crystal & symmetry & method & result \\
\hline
Mn3Al2B4 & Immm & ML-r2SCAN meta-GGA & intensity reflection coefficient at 633 nm 47.9 % \\
SrSiAsPdPt & I4mm & ML-r2SCAN meta-GGA & localised surface plasmon Q factor (−ε1/ε2) for 633 nm light 0.41 \\